Estimates, from a fitted model

Hi all, just a reminder that the ML-estimated refractive index of Ba3Al2H12O12 is 1.62.